Estimated by a model fitted to DFT

compound & theory & remark & result \\
\hline
cubic perovskite KMgH$_{3}$(110)/orthorhombic CdP$_{2}$(100) junction & ML-r2SCAN+rVV10 & - & interface separation energy 0.8 J/m^2 \\
orthorhombic ThSe$_{2}$(100)/stannite-type Cu$_{2}$CdSnTe$_{4}$(001) junction & ML-r2SCAN+rVV10 & - & interface separation energy 0.3 J/m^2 \\
1:2 ordered perovskite Ba$_{3}$MgNb$_{2}$O$_{9}$(0001)/rhombohedral CaPdF$_{6}$(01$\bar{1}$2) junction & ML-r2SCAN+rVV10 & - & interface separation energy 1.1 J/m^2 \\
Cmce CoGe2(110) on P63/mmc Ti3Al(10-10) & ML-r2SCAN+rVV10 & - & interface separation energy 4 J/m^2 \\
Pm-3m Ti3AlN(100) on P42/mnm MgSb2O6(100) & ML-r2SCAN+rVV10 & this method failed a lab check: work of separation & interface separation energy 4.3 J/m^2 \\
hexagonal Be(0001)/orthorhombic GeSe(001) junction & ML-r2SCAN+rVV10 & this method failed a lab check: work of separation & interface separation energy 0.6 J/m^2 \\
hexagonal NbN(10$\bar{1}$0)/cubic ThO$_{2}$(110) junction & ML-r2SCAN+rVV10 & this method failed a lab check: work of separation & interface separation energy 0.9 J/m^2 \\
tetragonal Cs$_{2}$HgO$_{2}$(001)/loellingite FeAs$_{2}$(101) junction & ML-r2SCAN+rVV10 & - & interface separation energy 0.4 J/m^2 \\
Pm-3m PaIr3(100) on Fd-3m MgAl2O4(100) & ML-r2SCAN+rVV10 & this method failed a lab check: work of separation & interface separation energy 2.9 J/m^2 \\
P4/mmm FePt(001) on P21/c Ba2Bi2O5(100) & ML-r2SCAN+rVV10 & this method failed a lab check: work of separation & interface separation energy 1.7 J/m^2 \\
cubic CoSi$_{2}$(111)/orthorhombic NiGe(001) junction & ML-r2SCAN+rVV10 & - & interface separation energy 2.3 J/m^2 \\
hexagonal Li$_{3}$P(0001)/rhombohedral Sb$_{2}$TeSe$_{2}$(0001) junction & ML-r2SCAN+rVV10 & - & interface separation energy 0.5 J/m^2 \\
Pt$_{3}$Sn(111) in contact with MnP-type NiSi(210) & ML-r2SCAN+rVV10 & this method has passed no lab check, and failed one on pairs that react & work of interfacial separation per unit area 3.2 J/m^2 \\
FeB-type TiB(101)/tetragonal YSi$_{2}$(001) junction & ML-r2SCAN+rVV10 & - & interface separation energy 3.3 J/m^2 \\
hexagonal NbSe$_{2}$(0001)/hexagonal YB$_{2}$(10$\bar{1}$1) junction & ML-r2SCAN+rVV10 & - & interface separation energy 1.7 J/m^2 \\
cubic HfRu(110)/cubic perovskite KTaO$_{3}$(110) junction & ML-r2SCAN+rVV10 & this method failed a lab check: work of separation & interface separation energy 2.2 J/m^2 \\
CsCl-type TbMg(100)/orthorhombic ZrPtGe(100) junction & ML-r2SCAN+rVV10 & - & interface separation energy 3.3 J/m^2 \\
I4/mmm La2BiO2(101) on R-3m Cs2O(0001) & ML-r2SCAN+rVV10 & this method failed a lab check: work of separation & interface separation energy 0.3 J/m^2 \\
CuAu(101) in contact with rock salt-type ZrC(110) & ML-r2SCAN+rVV10 & this method has passed no lab check, and failed one on pairs that react & work of interfacial separation per unit area 3.5 J/m^2 \\
cubic LaSb(100)/MgCu2-type ScNi$_{2}$(100) junction & ML-r2SCAN+rVV10 & - & interface separation energy 2.4 J/m^2 \\
tetragonal TaO$_{2}$(110)/orthorhombic V$_{3}$B$_{4}$(112) junction & ML-r2SCAN+rVV10 & - & interface separation energy 2.1 J/m^2 \\
orthorhombic Rb$_{2}$S$_{3}$(010)/B1 KF(100) junction & ML-r2SCAN+rVV10 & - & interface separation energy 0.3 J/m^2 \\
cubic ScPt$_{3}$(100)/hexagonal CuAlO$_{2}$(10$\bar{1}$0) junction & ML-r2SCAN+rVV10 & this method failed a lab check: work of separation & interface separation energy 1.7 J/m^2 \\
hexagonal Ta$_{5}$N$_{6}$(0001)/antifluorite K$_{2}$S(111) junction & ML-r2SCAN+rVV10 & this method failed a lab check: work of separation & interface separation energy 2 J/m^2 \\
P63mc GaN(0001)A on R-3 MgPSe3(0001) & ML-r2SCAN+rVV10 & - & interface separation energy 1.1 J/m^2 \\
marcasite-type NiSb$_{2}$(010)/fcc Cu(111) junction & ML-r2SCAN+rVV10 & - & interface separation energy 1.8 J/m^2 \\
I-4 Cu2ZnSnS4(001) on Fm-3m SrO(100) & ML-r2SCAN+rVV10 & - & interface separation energy 1.2 J/m^2 \\
TaN(10$\bar{1}$1) (P$\bar{6}$2m)/CrB-type TaB(010) junction & ML-r2SCAN+rVV10 & - & interface separation energy 4.4 J/m^2 \\
body-centered cubic Na(110)/rhombohedral Ni$_{3}$S$_{2}$(21$\bar{3}$1) junction & ML-r2SCAN+rVV10 & - & interface separation energy 1.5 J/m^2 \\
tetragonal CoPt(101)/rhombohedral TlBiS$_{2}$(10$\bar{1}$4) junction & ML-r2SCAN+rVV10 & this method failed a lab check: work of separation & interface separation energy 1.8 J/m^2 \\
Pnma FeB(001) on Cmcm TiSi2(010) & ML-r2SCAN+rVV10 & - & interface separation energy 3.6 J/m^2 \\
Fm-3m ScSe(100) on R-3m HgIn(10-14) & ML-r2SCAN+rVV10 & - & interface separation energy 1 J/m^2 \\